C4H12AgNSe5 in Cc, no. 9 by ML-r2SCAN+rVV10 -> predicted volume deformation potential of the band gap aV 0.48 eV
Lu6GeC3N6O8 in P21/m, no. 11 by ML-r²SCAN -> predicted volume deformation potential of the band gap aV 0.28 eV